Task: estimate the ML-r²SCAN result for NbGa3 on Si(001), with segregated Y.
Answer: interfacial energy 0.8 J/m²

Q: What does ML-r²SCAN give for Cs2Zn2PtS4 [C2/m, monoclinic]?
A: The elastic shear modulus is 15 GPa.

Q: What does ML-r2SCAN+rVV10 with HSE06 band edges give for 1L-MoSSe (S side down) on a HfTe2 electrode (remark: this method failed a lab check)?
A: The electron Schottky barrier is 0.5 eV.

Task: estimate the ML-HSE result for AlGeCN [P3m1].
Answer: ε∞ 5.5

Q: What does ML-r2SCAN with HSE06 band edges give for N on O's site in NbO(AsO4) [P4/n] (remark: further charges may be stable)?
A: The (−/0) thermodynamic transition level above the valence band edge is 2.2 eV.

Task: estimate the ML-r²SCAN result for BiWO4 [C2].
Answer: predicted bandgap 0.0 eV

Q: What does ML-r2SCAN+rVV10 give for double-layer AgInP2Se6 (remark: this method failed a lab check)?
A: The separation work is 0.27 J/m².

Task: estimate the ML-r²SCAN result for ScOF [Pnma, orthorhombic].
Answer: ΔEf -3.9 eV/atom

Q: What does ML-r2SCAN+rVV10 give for the (110) face of Ge2CBrN3Cl2 [Pmmn, orthorhombic]?
A: The VBM depth below vacuum is 7.0 eV.

Task: estimate the ML-r2SCAN+rVV10 with HSE06 band edges result for BaSe(100) [Fm-3m] on a La2Si2O7(011) [P21/c] substrate.
Answer: valence band offset (BaSe relative to La2Si2O7) 2.1 eV

Q: What does ML-r²SCAN give for amorphous hafnium titanium lead oxide (Hf0.52Ti0.3Pb0.18O1.82) (remark: a learned potential made the glass)?
A: The low-frequency dielectric constant is 22.

Q: What does ML-r2SCAN+rVV10 with HSE06 band edges give for TmTl(111) [Pm-3m] on GeSe(100) [Pnma] (remark: this method failed a lab check; 4f levels left out)?
A: The electron Schottky barrier is 0.4 eV.

Task: estimate the ML-DD-RSH-CAM result for Se replacing F in ZrF4 [P21/c, monoclinic] (remark: further charges may be stable).
Answer: (0/+) thermodynamic transition level above the valence band edge 6.1 eV

Q: What does ML-r2SCAN+rVV10 give for amorphous Se-Ge-Sn (29 at.% Ge and 16 at.% Sn, balance Se) (remark: a learned potential made the glass)?
A: The Young's modulus of elasticity is 25 GPa.

Q: What does ML-r2SCAN+rVV10 with HSE06 band edges give for CuZn(110) on a NaCl(110) (rock salt structure) substrate?
A: The electron Schottky barrier is 3.0 eV.

Task: estimate the ML-r²SCAN result for a neutral Ho vacancy in HoAlN2 [I-42d, tetragonal] (Ho-rich).
Answer: defect formation enthalpy ΔHf 8.9 eV

Task: estimate the ML-r²SCAN result for a Mn3Ba/Al2O3 stack, interfacial oxygen 7 nm⁻² (remark: a learned potential made the glass; this method failed a lab check).
Answer: effective work function 3.4 eV

Q: What does ML-r²SCAN give for CuAlZn [F-43m, cubic]?
A: The ΔEf is -0.1 eV/atom.

Task: estimate the ML-r2SCAN+rVV10 result for amorphous Si77Ge23 oxynitride with 38% N (remark: a learned potential made the glass).
Answer: energy of formation from the elements -1.9 eV/atom

Q: What does ML-r2SCAN+D3 give for amorphous Te-S-Al-As (28 at.% S, 12 at.% Al and 11 at.% As, balance Te) (remark: a learned potential made the glass)?
A: The form. energy is -0.2 eV/atom.

Task: estimate the ML-HSE result for ZnHgGePS2 [C2221, orthorhombic].
Answer: predicted bandgap 1.7 eV

Task: estimate the ML-r²SCAN result for a dilute Rh dopant in Pd [Fm-3m, cubic].
Answer: dissolution energy from the elemental solute 0.2 eV

Q: What does ML-r2SCAN+rVV10 with HSE06 band edges give for PdTe2(0001) [P-3m1] on MgAl2O4(110) [Fd-3m] (remark: this method failed a lab check)?
A: The electron Schottky barrier is 4.0 eV.

Task: estimate the ML-r²SCAN result for Ho6Co2Ir [Immm, orthorhombic].
Answer: elastic shear modulus 28 GPa